Task: estimate the ML-RPBE result for the (11-22) facet of TlGe5Te8 (P31m, No. 157).
Answer: adsorption energy of CO by RPBE -0.07 eV